Surrogate-model predictions

Formula  Space group  System  Theory  Remark  Result
alpha-Al2O3  R-3c  Lu on Al's site next to interstitial Cl  surrogate DFT-HSE06  shallow levels aren't counted  acceptor ionization energy (0/-1) 4.47 eV
C  Fd-3m  Ge on C's site next to interstitial Fe  surrogate DFT-HSE06  -  binding energy Eb (Ge_C× + Fe_i• ⇌ (Ge_C-Fe_i)•, > 0 is attractive) 0.05 eV
hafnon (HfSiO4)  -  F_O-P_Hf associate  ML-estimated DFT-HSE06  shallow levels aren't counted  transition level (+2/0) above Ev 4.06 eV
Si  Fd-3m  diffusion of interstitial indium, diamond-cubic, 3+ charge state  estimated DFT-r2SCAN  -  migration barrier 1.19 eV
ordered Hf0.5Zr0.5O2  Pc  Be_Zr-Mg_Zr associate, compositionally ordered alloy  ML-predicted DFT-HSE06  shallow levels aren't counted  double acceptor level (-1/-2) above Ev 1.53 eV
CuAu-I ordered In0.5Ga0.5As  -  S_As-Ti_Ga associate, compositionally ordered alloy  surrogate DFT-HSE06  -  binding energy Eb (S_As• + Ti_Ga• ⇌ (S_As-Ti_Ga)••, > 0 is attractive) -0.38 eV
Y3Al5O12  Ia-3d  Pd migration by the interstitial mechanism, garnet, charge +2  ML-DFT-r2SCAN  -  migration barrier 0.96 eV
hexagonal BN  -  V_B-Ni_i associate  ML-DFT-HSE06  shallow levels aren't counted  donor level (+1/0) above Ev 0.74 eV
alpha-quartz SiO2  P3221  P on Si's site next to Se on O's site  surrogate DFT-HSE06  -  binding energy Eb (P_Si′ + Se_O× ⇌ (P_Si-Se_O)′, > 0 is attractive) 1.39 eV
bixbyite In2O3  -  K_In-Ti_In associate  ML-predicted DFT-HSE06  -  binding energy Eb (K_In′′ + Ti_In• ⇌ (K_In-Ti_In)′, > 0 is attractive) 1.09 eV
rutile SnO2  P42/mnm  Cd on Sn's site next to interstitial Co  ML-estimated DFT-HSE06  -  binding energy Eb (neutral pair from neutral constituents, > 0 is attractive) 5.21 eV
WS2  P6_3/mmc  diffusion of interstitial lutetium, bulk 2H, 3+ charge state  estimated DFT-r2SCAN  -  migration barrier 1.45 eV
sinoite (Si2N2O)  -  Se_N-Sr_Si associate  ML-estimated DFT-HSE06  -  binding energy Eb (Se_N• + Sr_Si′′ ⇌ (Se_N-Sr_Si)′, > 0 is attractive) 2.21 eV
YOF  R-3m  diffusion of interstitial ruthenium, rhombohedral, 3+ charge state  surrogate DFT-HSE06  -  migration barrier 2.56 eV
monoclinic ZrO2  -  Cl_O-P_O associate  surrogate DFT-HSE06  shallow levels aren't counted  transition level (+6/+4) above Ev 2.06 eV
TiO2  I41/amd  Re migration by the vacancy mechanism, anatase, on Ti's site, paired with a vacancy of Ti, charge -1  ML-estimated DFT-HSE06  -  migration barrier 2.87 eV
SiC  P6_3mc  diffusion of the In_C-V_C complex, 4H, 3+ charge state  ML-DFT-r2SCAN  -  migration barrier 5.59 eV
α-quartz GeO2  P3_121  V_Ge-O_i associate  ML-DFT-HSE06  shallow levels aren't counted  transition level (-3/-4) below Ec 0.11 eV
ZrN  Fm-3m  diffusion of the Nb_N-V_N complex, rock-salt  estimated DFT-r2SCAN  -  migration barrier 3.9 eV
β-Ga2O3  -  P_Ga-Li_i associate  ML-DFT-HSE06  -  binding energy Eb (P_Ga× + Li_i• ⇌ (P_Ga-Li_i)•, > 0 is attractive) 0.38 eV
hexagonal La2O3  P-3m1  Mg on La's site next to interstitial Li  ML-DFT-HSE06  shallow levels aren't counted  double acceptor level (-1/-2) above Ev 5.28 eV
cubic InP  F-43m  F_i-H_i associate  ML-predicted DFT-HSE06  -  binding energy Eb (Fermi energy at mid-gap, > 0 is attractive) 0.92 eV
zinc-blende GaAs  F-43m  Ge_Ga-Ti_Ga associate  ML-predicted DFT-HSE06  shallow levels aren't counted  double donor level (+2/+1) above Ev 0.39 eV
ZnGaInO4  P2/m  B_Ga-Na_Ga associate, compositionally ordered alloy  ML-estimated DFT-HSE06  -  binding energy Eb (neutral pair from neutral constituents, > 0 is attractive) 0.88 eV